Machine-learning estimates, not calculations

{"formula": "ferroelectric orthorhombic HfO₂", "case": "magnesium–niobium defect pair (Mg_Hf–Nb_Hf)", "xc": "estimated HSE06", "pairing energy for (Mg_Hf–Nb_Hf)⁴⁻ from Mg_Hf²⁻ + Nb_Hf²⁻ (positive if bound) [eV]": -0.46}